Estimates, from a fitted model

Columns: ML-estimated highest phonon frequency [cm⁻¹]; ML-estimated average atomic volume [Å³]
BaNiS8 is 496 23.1
NaC6 is 1577 10.43
FeV2Ba2ClO9 is 952 15.91
Al1.98Fe0.02SiO5 [Pnnm, #58] is 1118 10.65
Cd0.99Cu0.01S is 288 24.9
Sr2SiNiC2N6 is 1955 13.86
K2Pt0.6Pd0.4C2 is 1917 24.1
FeK2C2 is 1456 22.4
SrTe0.41Rh0.59O3 [Cmcm, #63] is 740 12.58
VEuS4 is 454 22.1
Au2ZnF12 is 652 13.90
KTe2O5 is 778 16.43
Ni2TiTa2K2O10 is 892 12.66
LaSeI is 185 34.1
Ga2P4Sr3 [C2/c] is 349 25.0
Co6Fe4Ce2Ge7 is 326 14.55
BaRu0.37Pt0.63O3 is 679 14.03
MnKCs2N6S6 is 1427 23.5
C0.6N0.4 is 1965 11.45
Al5AsC3 is 775 12.96
NiZrS3 is 379 18.08
Li2ZnMo2O8 is 928 13.39
Cu3TeSe3Cl is 256 22.5
Sn2Rb3Cs2I9 is 129 48.8
Cd3Nd5 is 121 29.5
YGe6 is 257 20.0
Ba0.02TiCu0.98W0.028O3 is 777 10.41
TeO1.9I0.1 is 758 15.90
K0.98Ca0.04FeMn0.02Zn0.01S1.96 is 408 24.8
Ag2CdGeSe4 is 279 25.8
Ag3Se2 is 200 21.6
MoSe1.7S0.3 is 415 19.81